Q: What does ML-r²SCAN give for Y₃Mg₄NiSb₈Au₃ [No. 162]?
A: The C_abs/V of a small sphere in water (400–700 nm) is 12.2 μm²/μm³.

Task: estimate the ML-r²SCAN result for Rh₇Ca₄Ge₆ [No. 229].
Answer: C_abs/V of a small sphere in water (400–700 nm) 16.4 μm²/μm³

Q: What does ML-r²SCAN give for Fe3Ru4H [P4/mmm]?
A: The C_abs/V of a small sphere in water (400–700 nm) is 8.37 μm²/μm³.

Task: estimate the ML-r²SCAN result for Ca3Mg2Co18Si3As11 [Pmmm].
Answer: C_abs/V of a small sphere in water (400–700 nm) 16.9 μm²/μm³

Q: What does ML-r²SCAN give for Se₄GaGe [No. 123]?
A: The C_abs/V of a small sphere in water (400–700 nm) is 7.94 μm²/μm³.

Task: estimate the ML-r²SCAN result for Se2Al5 [C2/m].
Answer: C_abs/V of a small sphere in water (400–700 nm) 10.8 μm²/μm³

Q: What does ML-r²SCAN give for Pd₂SrCa₃ [No. 26]?
A: The C_abs/V of a small sphere in water (400–700 nm) is 40.4 μm²/μm³.

Task: estimate the ML-r²SCAN result for Co₆Ga₂Zn₂Ti₆La₇ [No. 146].
Answer: C_abs/V of a small sphere in water (400–700 nm) 12.2 μm²/μm³